# Values estimated by a neural network (not calculations)

ML-r2SCAN meta-GGA run on erbium orthotantalate (ErTaO4) (space group #13) (remark: 4f levels left out) finished: estimated least direct gap = 4.9 eV
ML-HSE06 hybrid DFT run on Ba7H8N2O2 (space group #8) finished: estimated least direct gap = 2.8 eV
ML-r²SCANh run on barium cobalt oxide BaCoO2 (space group #63) finished: estimated least direct gap = 2.3 eV
ML-HSE06 hybrid DFT run on NaGaGeO4 (space group #82) finished: estimated least direct gap = 5.4 eV
ML-HSE06 hybrid DFT run on CdZnGa3As3Te2 (space group Cm) finished: estimated least direct gap = 1.0 eV
ML-r²SCAN+U run on Ca3VFe3Te3O4 (space group #186) finished: estimated least direct gap = 0.8 eV
ML-r2SCAN meta-GGA run on potassium indium telluride K5InTe3 (space group #1) finished: estimated least direct gap = 1.9 eV
ML-r²SCAN+rVV10 run on titanium tungsten oxide Ti2WO7 (space group #12) finished: estimated least direct gap = 2.2 eV
ML-r²SCAN+rVV10 run on rubidium dysprosium selenide RbDySe2 (space group #166) (remark: 4f levels left out) finished: estimated least direct gap = 3.1 eV
ML-r²SCAN+rVV10 run on potassium hafnium tungsten oxide K2HfWO6 (space group #225) finished: estimated least direct gap = 2.4 eV
ML-r²SCAN+U run on magnesium vanadium oxide Mg7VO8 (space group #47) finished: estimated least direct gap = 2.6 eV
ML-HSE06 hybrid DFT run on NiPO3 (space group R-3) finished: estimated least direct gap = 4.8 eV
ML-HSE06 hybrid DFT run on PbPd6O11 (space group Cc) finished: estimated least direct gap = 0.9 eV
ML-HSE06 hybrid DFT run on Li2BeS2 (space group Ibam) finished: estimated least direct gap = 4.7 eV
ML-HSE06 hybrid DFT run on cesium hafnium oxide Cs4Hf5O12 (space group #164) finished: estimated least direct gap = 5.2 eV
ML-r²SCANh run on CaPt4P6 (space group R-3) finished: estimated least direct gap = 1.2 eV
ML-r²SCAN+rVV10 run on platinum thorium bromide PtThBr6 (space group #148) finished: estimated least direct gap = 1.7 eV
ML-HSE06 hybrid DFT run on Sr12Te2Se5S5 (space group #4) finished: estimated least direct gap = 2.8 eV
ML-r2SCAN meta-GGA run on Ag3Sb3O6(PO4)2 (space group #14) finished: estimated least direct gap = 1.1 eV
ML-HSE06 hybrid DFT run on NaTaH2Cl8 (space group #2) finished: estimated least direct gap = 4.0 eV
ML-HSE06 hybrid DFT run on SnP4O12 (space group Pbcn) finished: estimated least direct gap = 5.7 eV
ML-r²SCAN+rVV10 run on Si22H12S4 (space group #15) finished: estimated least direct gap = 1.7 eV
ML-GW (G0W0@r²SCAN) run on Ca4TeSe3 (space group Pmm2) finished: estimated least direct gap = 3.4 eV
ML-r2SCAN meta-GGA run on scandium aluminum gallium telluride Sc2AlGaTe6 (space group #62) finished: estimated least direct gap = 1.1 eV
ML-HSE06 hybrid DFT run on KAs5S8 (space group #7) finished: estimated least direct gap = 2.6 eV
ML-r²SCANh run on calcium tin oxide CaSn2O5 (space group #55) finished: estimated least direct gap = 3.7 eV
ML-r²SCAN+rVV10 run on NdZr14C2N17 (space group #64) (remark: 4f levels left out) finished: estimated least direct gap = 0.5 eV
ML-HSE06 hybrid DFT run on rubidium thallium mercury selenide RbTlHgSe3 (space group #15) finished: estimated least direct gap = 1.4 eV
ML-HSE06 hybrid DFT run on AmPO4 (space group #88) finished: estimated least direct gap = 3.7 eV
ML-HSE06 hybrid DFT run on TlRa2AlO5 (space group Ima2) finished: estimated least direct gap = 2.1 eV
ML-r²SCAN+rVV10 run on Sc(C2N3)(CN2) (space group Pnma) finished: estimated least direct gap = 2.8 eV
ML-HSE06 hybrid DFT run on CuIn2O(CeO3)3 (space group Pmna) finished: estimated least direct gap = 2.8 eV